Surrogate-model predictions

ML-predicted r²SCAN+rVV10 gives a tetragonal Pt2Si(112)/hexagonal Ru(10-10) junction a W_sep of 4.7 J m-2. ML-predicted r²SCAN+rVV10 predicts that a cubic TaN(100)/tetragonal Cu2CdSnS4(001) junction (remark: this method failed a lab check: work of separation) has a W_sep of 1.1 J m-2. ML-predicted r²SCAN+rVV10 predicts that a hexagonal BaAg5(11-21)/tetragonal TiAl3(112) junction has a W_sep of 2 J m-2. ML-predicted r²SCAN+rVV10 gives a cubic LiZn(110)/trigonal Zr5Te6(11-20) junction a W_sep of 1.5 J m-2. ML-predicted r²SCAN+rVV10 predicts that a cubic YPd3(110)/tetragonal CdGeAs2(100) junction (remark: this method failed a lab check: work of separation) has a W_sep of 2.4 J m-2. ML-predicted r²SCAN+rVV10 predicts that a cubic Pd(110)/rhombohedral YI3(0001) junction (remark: this method failed a lab check: work of separation) has a W_sep of 0.9 J m-2. ML-predicted r²SCAN+rVV10 gives Pm-3m NbO(100) on P63/mmc PtSb(10-10) a W_sep of 2.1 J m-2. ML-predicted r²SCAN+rVV10 predicts that a hexagonal La(0001)/tetragonal Nb21S8(100) junction has a W_sep of 2.5 J m-2. ML-predicted r²SCAN+rVV10 predicts that Pm-3m FeNi3(110) on R-3 ZnSnF6(01-12) (remark: this method failed a lab check: work of separation) has a W_sep of 0.8 J m-2. ML-predicted r²SCAN+rVV10 gives a monoclinic SnNb2O6(100)/orthorhombic LaRhO3(110) junction a W_sep of 1.5 J m-2. ML-predicted r²SCAN+rVV10 gives a trigonal NiTe2(0001)/orthorhombic Ti3B4(001) junction a W_sep of 2.3 J m-2. ML-predicted r²SCAN+rVV10 gives a TiSi2(010) (Cmcm)/tetragonal AlInP2(001) [zincblende (100)] junction (remark: this method failed a lab check: work of separation) a W_sep of 1.8 J m-2. ML-predicted r²SCAN+rVV10 gives Pm-3n Mo3Si(100) on P-31m CdAs2O6(10-12) (remark: this method failed a lab check: work of separation) a W_sep of 3.2 J m-2. ML-predicted r²SCAN+rVV10 predicts that a cubic LaPd3(111)/cubic ZnFe2O4(111) junction (remark: this method failed a lab check: work of separation) has a W_sep of 2.6 J m-2. ML-predicted r²SCAN+rVV10 predicts that a cubic TbZn(100)/cubic FeNi3(111) junction has a W_sep of 3.8 J m-2. ML-predicted r²SCAN+rVV10 gives Fm-3m PtIn2(111) on P63/mmc TlInS2(10-12) (remark: this method failed a lab check: work of separation) a W_sep of 0.7 J m-2. ML-predicted r²SCAN+rVV10 gives an orthorhombic Na2PtO2(011)/orthorhombic GeSe(100) junction a W_sep of 0.5 J m-2. ML-predicted r²SCAN+rVV10 predicts that Au(111) on Sc-terminated ScB2(0001) (remark: this method has passed no lab check, and failed one on pairs that react) has a W_sep of 3.4 J m-2. ML-predicted r²SCAN+rVV10 predicts that a hexagonal Ti2GaN(10-10)/orthorhombic PtGe2(101) junction has a W_sep of 1.8 J m-2. ML-predicted r²SCAN+rVV10 gives an orthorhombic Fe3Al2Si4(010)/hexagonal Mg(10-11) junction a W_sep of 2 J m-2. ML-predicted r²SCAN+rVV10 gives a cubic LaRu2(111)/cubic LaMg3(111) junction a W_sep of 3 J m-2. ML-predicted r²SCAN+rVV10 gives a hexagonal AgAlO2(10-10)/rhombohedral CuGaO2(01-12) junction a W_sep of 1.3 J m-2. ML-predicted r²SCAN+rVV10 predicts that a tetragonal Hf2Si(101)/rhombohedral CuCrO2(1-102) junction (remark: this method failed a lab check: work of separation) has a W_sep of 2.2 J m-2. ML-predicted r²SCAN+rVV10 predicts that a tetragonal Nb3Si2(110)/cubic TmAu(110) junction has a W_sep of 3.3 J m-2. ML-predicted r²SCAN+rVV10 predicts that Al(111) on LaScO3(010) (remark: this method failed a lab check: a work of adhesion's change between two substrates) has a W_sep of 1.4 J m-2. ML-predicted r²SCAN+rVV10 predicts that an orthorhombic TiSi(110)/hexagonal Mn5Ge3(10-10) junction has a W_sep of 2.6 J m-2. ML-predicted r²SCAN+rVV10 predicts that Pm-3m Ti3InN(110) on Pm-3m YbHg(110) has a W_sep of 2.5 J m-2. ML-predicted r²SCAN+rVV10 predicts that P-421c Pd4S(100) on R-3m YOF(0001) (remark: this method failed a lab check: work of separation) has a W_sep of 0.5 J m-2. ML-predicted r²SCAN+rVV10 gives a hexagonal Zr(10-11)/hexagonal WC(11-20) junction a W_sep of 4.8 J m-2. ML-predicted r²SCAN+rVV10 gives C2/c Pd5B2(100) on Aem2 Ta3S2(010) a W_sep of 1.2 J m-2. ML-predicted r²SCAN+rVV10 gives a hexagonal MoC(11-20)/tetragonal Sn(100) junction a W_sep of 2.5 J m-2. ML-predicted r²SCAN+rVV10 gives Pnma LaScO3(001) on F-43m CdS(110) a W_sep of 1.3 J m-2.